Rough figures, taken from calculations and perturbed at random.

For a system consisting of Sr replacing Zr complexed with Sr replacing Zr in m-zirconia (remark: the host may rearrange around Sr_Zr–Sr_Zr(0); the host may rearrange around Sr_Zr(0)), the approximate HSE06 Eb (energy cost of separating the pair) for neutral pair from neutral constituents is 1.25 eV.
We report the approximate HSE06 Eb (energy cost of separating the pair) for neutral pair from neutral constituents for Cd replacing In complexed with the In vacancy in zinc blende indium phosphide (remark: Cd_In–v_In(0) can rearrange into a lower defect; the host may rearrange around Cd_In–v_In(0); Cd_In–v_In can rearrange into a lower defect; v_In(0) can rearrange into a lower defect; the host may rearrange around v_In(0); v_In can rearrange into a lower defect) as about 2.1 eV.
The approximate HSE06 functional places the Eb (energy cost of separating the pair) for neutral pair from neutral constituents for S replacing N complexed with a H interstitial in c-boron nitride at about 3.47 eV.
Turning to Al replacing Si complexed with N replacing O in alpha-quartz silica, the approximate HSE06 Eb (energy cost of separating the pair) for neutral pair from neutral constituents amounts to about 1.4 eV.
For the Eb (energy cost of separating the pair) for neutral pair from neutral constituents of Be on Ga's site next to a vacancy of As in CuAu-I ordered InGaAs2 (P-4m2, an ordered alloy), approximate HSE06 yields about 1.3 eV.
When Al replacing Si complexed with the C vacancy in 3C-silicon carbide (F-43m, No. 216) (remark: Al_Si(0) may not be converged) is treated with approximate HSE06, the Eb (energy cost of separating the pair) for neutral pair from neutral constituents is 3.8 eV.
Based on approximate HSE06, the Eb (energy cost of separating the pair) for neutral pair from neutral constituents for F replacing O complexed with the O vacancy in tetragonal tin monoxide is estimated at about -0.50 eV.
The short answer is that the approximate HSE06 Eb (energy cost of separating the pair) for neutral pair from neutral constituents for Si replacing B complexed with the N vacancy in c-boron nitride (remark: v_N can rearrange into a lower defect) is 5.4 eV.
Approximate HSE06 predicts the Eb (energy cost of separating the pair) for neutral pair from neutral constituents for a substitutional O atom complexed with a substitutional S atom in cubic diamond (carbon) (remark: O_C–S_C(0) has rearranged away from the named sites) to be about 5.7 eV.
For Mg replacing Hf complexed with Sc replacing Hf in monoclinic ordered Hf0.5Zr0.5O2 (Pc, No. 7, ordered alloy) (remark: the host may rearrange around Mg_Hf–Sc_Hf(0); the host may rearrange around Mg_Hf(0)), we find the approximate HSE06 Eb (energy cost of separating the pair) for neutral pair from neutral constituents to be about 0.7 eV.
We consider P replacing Si complexed with antisite Si on the N sublattice in beta-silicon nitride (remark: P_Si–Si_N(0) can rearrange into a lower defect; P_Si–Si_N can rearrange into a lower defect), for which the approximate HSE06 Eb (energy cost of separating the pair) for neutral pair from neutral constituents is 5.1 eV.
The approximate HSE06 Eb (energy cost of separating the pair) for neutral pair from neutral constituents for the P–vacancy pair in diamond (carbon) is about 8.06 eV.
Our approximate HSE06 estimate of the Eb (energy cost of separating the pair) for neutral pair from neutral constituents for the Ga–vacancy pair in diamond-cubic germanium is 0.83 eV.
The entry for F on O's site next to Mo on In's site in bixbyite In2O3 (Ia-3) records the approximate HSE06 Eb (energy cost of separating the pair) for neutral pair from neutral constituents as -0.3 eV.
This section concerns Be replacing Ga complexed with a H interstitial in β-gallium oxide, whose Eb (energy cost of separating the pair) for neutral pair from neutral constituents in approximate HSE06 is 4.27 eV.
Question: For C replacing N complexed with an O interstitial in β-silicon nitride, what is the Eb (energy cost of separating the pair) for neutral pair from neutral constituents in approximate HSE06? Answer: 1.69 eV.
Entry for C replacing O complexed with Zn replacing Ga in monoclinic gallium oxide: approximate HSE06 Eb (energy cost of separating the pair) for neutral pair from neutral constituents = about 1.82 eV.
What does approximate HSE06 give for the Eb (energy cost of separating the pair) for neutral pair from neutral constituents of C replacing O complexed with In replacing Hf in monoclinic hafnium oxide (P21/c, No. 14)? 3.37 eV.
